Estimates from a network trained on simulations for possibly hypothetical materials

orthorhombic Cu2Pb6S8Sr (space group C222) by ML-r2SCAN+rVV10 -> predicted band gap with SOC 0.3 eV
monoclinic Ag16Cd8GeIn7Se32 (space group Cm) by ML-r2SCANh -> predicted band gap with SOC 0.1 eV
orthorhombic Ga3Ir7P3V2 (space group C222) by ML-DFT (r2SCAN) -> predicted band gap with SOC 0.0 eV
Ru2GeO6 (space group P21/c) by ML-hybrid DFT (HSE06) -> predicted band gap with SOC 1.6 eV
Hg11In4Bi4F16 (space group C2/m) by ML-hybrid DFT (HSE06) -> predicted band gap with SOC 0.3 eV
Cu5SnO4(BO3)2 (space group Pmc21) by ML-r2SCAN+U -> predicted band gap with SOC 1.5 eV
tetragonal CdCsP (space group P4/nmm) by ML-hybrid DFT (HSE06) -> predicted band gap with SOC 1.0 eV
BeGaPSe (space group R3m) by ML-GW (G₀W₀@r2SCAN) -> predicted band gap with SOC 3.0 eV